Ca2CuIr7 (No. 115) by ML-DFT (r2SCAN) → optical reflectivity R at 650 nm 62.3 %
Y2AgZn4Si3 (No. 115) by ML-DFT (r2SCAN) → optical reflectivity R at 650 nm 53.2 %
Nb6Pd5Au (No. 12) by ML-DFT (r2SCAN) → optical reflectivity R at 650 nm 68.8 %
AuInGa (No. 187) by ML-DFT (r2SCAN) → optical reflectivity R at 650 nm 71.6 %
Sc2Ti3Zn5Co20 (R-3m) by ML-DFT (r2SCAN) → optical reflectivity R at 650 nm 61.3 %
CoPdSb4 (No. 10) by ML-DFT (r2SCAN) → optical reflectivity R at 650 nm 57.1 %
Nb3CuC (No. 63) by ML-DFT (r2SCAN) → optical reflectivity R at 650 nm 56.9 %
dinickel germanide (No. 129) by ML-DFT (r2SCAN) → optical reflectivity R at 650 nm 60.6 %
Sr2ScPd4Sb3 (No. 115) by ML-DFT (r2SCAN) → optical reflectivity R at 650 nm 46.5 %
LaYNiO (F-43m) by ML-r2SCAN+rVV10 → optical reflectivity R at 650 nm 47.4 %
Mn3CoAs3 (No. 62) by ML-DFT (r2SCAN) → optical reflectivity R at 650 nm 51.5 %
AgHf5Zn2 (No. 63) by ML-DFT (r2SCAN) → optical reflectivity R at 650 nm 56.6 %
TbP (Fm-3m) by ML-r2SCAN+rVV10 → optical reflectivity R at 650 nm 36.2 %
Ca4Al6In11Pt (No. 47) by ML-DFT (r2SCAN) → optical reflectivity R at 650 nm 67.2 %
Sr2Ir3AgSn4 (No. 115) by ML-DFT (r2SCAN) → optical reflectivity R at 650 nm 60.3 %
Hf40Al6B3N24 (Cmmm) by ML-DFT (r2SCAN) → optical reflectivity R at 650 nm 52.9 %
Sr3AlGaAgAu (No. 164) by ML-DFT (r2SCAN) → optical reflectivity R at 650 nm 61.8 %
Ag3Y (No. 59) by ML-DFT (r2SCAN) → optical reflectivity R at 650 nm 66.6 %
CaBeSi (No. 129) by ML-r2SCAN+rVV10 → optical reflectivity R at 650 nm 45.0 %
Ru3H (No. 182) by ML-DFT (r2SCAN) → optical reflectivity R at 650 nm 69.3 %
In2Ag7SnGe (No. 148) by ML-DFT (r2SCAN) → optical reflectivity R at 650 nm 73.2 %
Zr3ZnRh3O6 (No. 174) by ML-DFT (r2SCAN) → optical reflectivity R at 650 nm 38.0 %
Sc12Ti5P3Se10 (Cmcm) by ML-DFT (r2SCAN) → optical reflectivity R at 650 nm 44.4 %
Zn2AlPd4Zr3 (No. 115) by ML-DFT (r2SCAN) → optical reflectivity R at 650 nm 54.3 %
LaScCS (No. 160) by ML-DFT (r2SCAN) → optical reflectivity R at 650 nm 32.8 %
La3Sc4Pd4 (No. 71) by ML-DFT (r2SCAN) → optical reflectivity R at 650 nm 57.8 %
Ca2IrPtRh4 (No. 38) by ML-DFT (r2SCAN) → optical reflectivity R at 650 nm 67.7 %
Al4ZnGa2Ru5 (No. 187) by ML-DFT (r2SCAN) → optical reflectivity R at 650 nm 54.4 %
GaIn4Bi2 (Cmmm) by ML-r2SCAN+rVV10 → optical reflectivity R at 650 nm 80.5 %
Sc4IrAu2 (R-3m) by ML-DFT (r2SCAN) → optical reflectivity R at 650 nm 52.4 %
ZrIrPt (No. 125) by ML-DFT (r2SCAN) → optical reflectivity R at 650 nm 52.1 %
ScSn2Ag4 (No. 166) by ML-DFT (r2SCAN) → optical reflectivity R at 650 nm 60.0 %